These calculated values have been blurred a little, so none is exact

With approximate HSE06, we obtain for an interstitial Cu atom in the first coordination shell of substitutional C on the O site in monoclinic HfO2 (remark: C_O–Cu_i(+5) may not be converged; the host may rearrange around C_O–Cu_i(+4); a level of C_O–Cu_i may be missing) a transition level for +5/+4 relative to the VBM of 2.24 eV.